Properties predicted by machine learning for known or invented materials:

[ML-hybrid DFT (HSE06)] InScO3 in C2/m, (001) surface, from the bulk band edges: ionization energy = 7.65 eV
[ML-DFT (r2SCAN)] Ce2SbO2(001) slab in I4/mmm, #139: work function = 4.72 eV
[ML-r2SCAN+rVV10] As21Ge7Te72 glass (remark: a learned potential made the glass): density = 5.46 g/cm³
[ML-DFT (r2SCAN)] AuZr on amorphous SiO2 (remark: a learned potential made the glass): unrelaxed work of separation = 1.39 J/m²
[ML-DFT (r2SCAN)] Co39N34W16Al11 glass (remark: a learned potential made the glass): formation energy = -0.05 eV/atom
[ML-DFT (r2SCAN)] La2NiC2 in C2/c, #15: energy of formation = -0.27 eV/atom
[ML-DFT (r2SCAN)] TaFeCoBe in F-43m, neutral Fe vacancy, Fe-rich: defect formation energy = 1.65 eV
[ML-hybrid DFT (HSE06)] BaSe3 in P-421m, F on Se's site (remark: further charges may be stable): transition level above valence band (+1/0) = 0.43 eV